1. CoIn$_3$O$_{12}$Y$_4$ in I4$_1$/a, No. 88: ML-r2SCAN+U m$_e$* 7.3 m0
2. CoFe$_3$Mn$_8$ in P$\bar{3}$m1, No. 164, (10$\bar{1}$3) surface plane: an ML model of the study of adsorption in HSE06 (starting from r2SCAN's structures) DFT-HSE06 adsorption energy of atomic oxygen -1.43 eV
3. titanium monotelluride in R3m, No. 160, (11$\bar{2}$0) surface plane: ML-RPBE OH adsorption energy (RPBE) -1.79 eV
4. potassium beryllium fluoroborate in R32, No. 155: ML-r²SCAN m$_h$* 3.3 m0
5. Ge$_{24}$Sb$_{15}$As$_8$Se$_{53}$ glass: ML-r2SCAN with HSE06's shift (remark: a learned potential made the glass; this method failed a lab check) estimated optical band gap E$_g$ from the Tauc plot 1.17 eV
6. CoMo$_3$P$_4$ in Pmn2$_1$, No. 31, (010) surface plane: ML-r2SCAN+rVV10 surface energy per unit area 2.09 J/m²
7. amorphous Sb8Te92: ML-r2SCAN with HSE06's shift (remark: a learned potential made the glass; this method failed a lab check) estimated optical band gap E$_g$ from the Tauc plot 0.45 eV
8. Al$_3$Fe$_5$MnTiW$_2$ in I$\bar{4}$m2, No. 119, (112) surface plane: ML-r²SCAN surface energy per unit area 3.21 J/m²